(113) SrFe₂Sb₂ surface (P4/nmm) / ML-DFT-r2SCAN / surface energy 0.66 J/m²
(011) Ca₂Fe₃O₈ surface (P-1) / ML-DFT-r2SCAN / surface energy 0.79 J/m²
(100) CaZnAs₂ surface (P4/nmm) / ML-DFT-r2SCAN / surface energy 0.73 J/m²
(001) Nb₄WCN₄ surface (Amm2) / ML-DFT-r2SCAN / surface energy 2.90 J/m²